# Neural-network predictions for known or invented materials (not simulated directly)

We ran ML-DFT-r2SCAN on La₄Ga₂C (Cmmm, #65) and found that its electrical resistivity at 300 K is 151 micro-ohm cm.
When La₄Pd₂N (C2/m, #12) is calculated with ML-DFT-r2SCAN, the electrical resistivity at 300 K is 129 micro-ohm cm.